Surrogate-model predictions for real and hypothetical materials.

At the ML-r2SCAN meta-GGA level, amorphous W55Ni45 (remark: a learned potential made the glass) shows a mean coordination number ⟨r⟩ of 12.
At the ML-r2SCAN+rVV10 level, amorphous Ge$_{0.36}$Te$_{0.32}$Se$_{0.32}$ (remark: a learned potential made the glass) shows a mean coordination number ⟨r⟩ of 3.
According to ML-r2SCAN+rVV10, amorphous Ge$_{0.09}$As$_{0.43}$Se$_{0.48}$ (remark: a learned potential made the glass) has a mean coordination number ⟨r⟩ of 3.
At the ML-r2SCAN+rVV10 level, amorphous As11Se57S32 (remark: a learned potential made the glass) shows a mean coordination number ⟨r⟩ of 2.
According to ML-r2SCAN+rVV10, amorphous silicon-boron-hydrogen (83 at.% Si, 9 at.% B and 8 at.% H, ρ = 2.334 g/cm³) (remark: a learned potential made the glass; the potential biases the coordination) has a mean coordination number ⟨r⟩ of 4.
According to ML-r2SCAN+rVV10, amorphous silicon-carbon-nitrogen-hydrogen (21 at.% Si, 67 at.% C, 9 at.% N and 3 at.% H, ρ = 2.328 g/cm³) (remark: a learned potential made the glass; the potential biases the coordination) has a mean coordination number ⟨r⟩ of 3.
At the ML-r2SCAN+rVV10 level, amorphous Ge$_{0.26}$Si$_{0.16}$P$_{0.27}$S$_{0.31}$ (remark: a learned potential made the glass) shows a mean coordination number ⟨r⟩ of 3.
According to ML-r2SCAN+rVV10, amorphous Sb$_{0.06}$Te$_{0.79}$Se$_{0.15}$ (remark: a learned potential made the glass) has a mean coordination number ⟨r⟩ of 2.
At the ML-r2SCAN+rVV10 level, amorphous In24Se76 (remark: a learned potential made the glass) shows a mean coordination number ⟨r⟩ of 3.
At the ML-r2SCAN meta-GGA level, amorphous Hf$_{0.68}$La$_{0.25}$Zr$_{0.07}$ (remark: a learned potential made the glass) shows a mean coordination number ⟨r⟩ of 12.
According to ML-r2SCAN+rVV10, amorphous Sb$_{0.56}$Te$_{0.1}$Se$_{0.34}$ (remark: a learned potential made the glass) has a mean coordination number ⟨r⟩ of 3.
According to ML-r2SCAN+rVV10, amorphous Nb$_{0.21}$Te$_{0.49}$S$_{0.3}$ (remark: a learned potential made the glass) has a mean coordination number ⟨r⟩ of 3.
At the ML-r2SCAN meta-GGA level, amorphous Mo$_{0.57}$W$_{0.28}$Y$_{0.09}$Co$_{0.06}$ (remark: a learned potential made the glass) shows a mean coordination number ⟨r⟩ of 13.
At the ML-r2SCAN meta-GGA level, amorphous Co$_{0.54}$Zr$_{0.19}$B$_{0.27}$ (remark: a learned potential made the glass) shows a mean coordination number ⟨r⟩ of 12.
According to ML-r2SCAN meta-GGA, amorphous Ni$_{0.62}$Y$_{0.31}$Ti$_{0.07}$ (remark: a learned potential made the glass) has a mean coordination number ⟨r⟩ of 12.
At the ML-r2SCAN+rVV10 level, amorphous carbon-hydrogen (94 at.% C and 6 at.% H, ρ = 2.910 g/cm³) (remark: a learned potential made the glass; the potential biases the coordination) shows a mean coordination number ⟨r⟩ of 4.
At the ML-r2SCAN meta-GGA level, amorphous Hf$_{0.65}$Zr$_{0.21}$Cu$_{0.14}$ (remark: a learned potential made the glass) shows a mean coordination number ⟨r⟩ of 12.
According to ML-r2SCAN+rVV10, amorphous In$_{0.2}$As$_{0.26}$Se$_{0.54}$ (remark: a learned potential made the glass) has a mean coordination number ⟨r⟩ of 3.
According to ML-r2SCAN meta-GGA, amorphous Ni$_{0.35}$Fe$_{0.25}$Cr$_{0.09}$B$_{0.31}$ (remark: a learned potential made the glass) has a mean coordination number ⟨r⟩ of 12.
At the ML-r2SCAN meta-GGA level, amorphous Fe$_{0.73}$Zr$_{0.06}$B$_{0.21}$ (remark: a learned potential made the glass) shows a mean coordination number ⟨r⟩ of 12.
According to ML-r2SCAN+rVV10, amorphous Si$_{0.37}$Sb$_{0.44}$Te$_{0.19}$ (remark: a learned potential made the glass) has a mean coordination number ⟨r⟩ of 3.
According to ML-r2SCAN+rVV10, amorphous Zn$_{0.06}$As$_{0.18}$Se$_{0.76}$ (remark: a learned potential made the glass) has a mean coordination number ⟨r⟩ of 2.
At the ML-r2SCAN meta-GGA level, amorphous Fe$_{0.39}$B$_{0.33}$P$_{0.28}$ (remark: a learned potential made the glass) shows a mean coordination number ⟨r⟩ of 9.
According to ML-r2SCAN meta-GGA, amorphous W$_{0.4}$Hf$_{0.36}$Ta$_{0.24}$ (remark: a learned potential made the glass) has a mean coordination number ⟨r⟩ of 13.
At the ML-r2SCAN meta-GGA level, amorphous Fe$_{0.54}$Cu$_{0.13}$B$_{0.33}$ (remark: a learned potential made the glass) shows a mean coordination number ⟨r⟩ of 12.
At the ML-r2SCAN+rVV10 level, amorphous Ga$_{0.38}$Ge$_{0.29}$Se$_{0.33}$ (remark: a learned potential made the glass) shows a mean coordination number ⟨r⟩ of 4.
According to ML-r2SCAN+rVV10, amorphous Hf$_{0.6}$Ge$_{0.15}$Si$_{0.25}$ (remark: a learned potential made the glass) has a mean coordination number ⟨r⟩ of 11.
According to ML-r2SCAN+rVV10, amorphous Ga$_{0.16}$Te$_{0.49}$Se$_{0.35}$ (remark: a learned potential made the glass) has a mean coordination number ⟨r⟩ of 3.
According to ML-r2SCAN meta-GGA, amorphous Co$_{0.47}$Ta$_{0.22}$Ag$_{0.17}$Fe$_{0.14}$ (remark: a learned potential made the glass) has a mean coordination number ⟨r⟩ of 12.
According to ML-r2SCAN+rVV10, amorphous C-Si (9 at.% Si, balance C, ρ = 3.203 g/cm³) (remark: a learned potential made the glass; the potential biases the coordination) has a mean coordination number ⟨r⟩ of 4.
At the ML-r2SCAN+rVV10 level, amorphous W$_{0.29}$As$_{0.33}$Sb$_{0.19}$Se$_{0.19}$ (remark: a learned potential made the glass) shows a mean coordination number ⟨r⟩ of 6.
According to ML-r2SCAN meta-GGA, amorphous Fe56Nb17Ta27 (remark: a learned potential made the glass) has a mean coordination number ⟨r⟩ of 13.